Predictions of a model fitted to DFT for possibly hypothetical materials

CrAs2 in bilayer form by ML-r2SCAN+rVV10 (remark: this method failed a lab check) -> work of separation W_sep 0.441 J/m²
InSI in bilayer form by ML-r2SCAN+rVV10 (remark: this method failed a lab check) -> work of separation W_sep 0.208 J/m²
GeSb2Se4 in bilayer form by ML-r2SCAN+rVV10 (remark: this method failed a lab check) -> work of separation W_sep 0.322 J/m²
bilayer NiI2O8 by ML-r2SCAN+rVV10 (remark: this method failed a lab check) -> work of separation W_sep 0.502 J/m²
bilayer MoCu2Se4 by ML-r2SCAN+rVV10 (remark: this method failed a lab check) -> work of separation W_sep 0.316 J/m²
bilayer AuNi2Se3 by ML-r2SCAN+rVV10 (remark: this method failed a lab check) -> work of separation W_sep 0.468 J/m²
InAlP2Se6 in bilayer form by ML-r2SCAN+rVV10 (remark: this method failed a lab check) -> work of separation W_sep 0.253 J/m²
VI2 in bilayer form by ML-r2SCAN+rVV10 (remark: this method failed a lab check) -> work of separation W_sep 0.206 J/m²
bilayer PbF4 by ML-r2SCAN+rVV10 (remark: this method failed a lab check) -> work of separation W_sep 0.437 J/m²
InTe in bilayer form by ML-r2SCAN+rVV10 (remark: this method failed a lab check) -> work of separation W_sep 0.229 J/m²
bilayer CuTe2Cl by ML-r2SCAN+rVV10 (remark: this method failed a lab check) -> work of separation W_sep 0.329 J/m²
TiOI2 in bilayer form by ML-r2SCAN+rVV10 (remark: this method failed a lab check) -> work of separation W_sep 0.233 J/m²